Estimates, from a fitted model

# ML-estimated lattice constant a [ångströms]
ytterbium rhodium nickel silicide (YbRh$_{1.83}$Ni$_{0.17}$Si$_2$) (I4/mmm, no. 139) 4.154
cesium tungsten selenide (Cs$_2$WSe$_4$) (I-42m, no. 121) 9.37
MnSnTiO6 (P321) 4.777
CrGeO (P6$_3$/mmc, no. 194) 3.651
AlO$_3$Sb (R-3c, no. 167) 5.115
potassium molybdenum oxide (KMoO$_3$) (Pm-3m, no. 221) 3.790
manganese aluminum antimonide (Mn$_2$AlSb$_2$) (P4/mbm, no. 127) 5.089
Sn$_{0.67}$In$_{0.33}$As$_2$Te$_4$ (R-3m, no. 166) 4.211
sodium indium manganese fluoride (NaInMnF$_6$) (Fd-3m, no. 227) 8.69
CsTa3Ag4 (P4/mmm) 3.870
Be$_2$Ca$_3$O$_{20}$P$_6$Si$_2$Ti (P-3c1, no. 165) 9.91
tetragonal Nd(Ir2Si)2 (P42/mnm) 7.59
GaAs$_{0.47}$P$_{0.53}$ (F-43m, no. 216) 5.547
Ta$_{0.335}$Nb$_{0.335}$Hf$_{0.1067}$Au$_{0.0033}$Zr$_{0.11}$Ti$_{0.11}$ (Im-3m, no. 229) 3.627
Zr$_{0.37}$Hf$_{0.37}$Ti$_{0.26}$Si$_{0.1}$Ni$_{0.9}$Sn (F-43m, no. 216) 7.17
Mn6ZnV8 (Fm-3m) 5.827
calcium rhodium silicide (CaRhSi$_3$) (I4mm, no. 107) 4.196
SmMg2Si2 (I4/mmm) 4.447
Pr-Re-Ni compound PrReNi$_2$ (I4/mmm, no. 139) 5.975
tetragonal SmIn2Rh2 (P4/nmm) 4.789
tetragonal CaFeCoAs2 (I4/mmm) 3.971
aluminum lead telluride (Al$_4$PbTe$_3$) (I4/mcm, no. 140) 7.98
KV3S2O12 (P63) 7.88
LaPS4 (I41/a) 8.98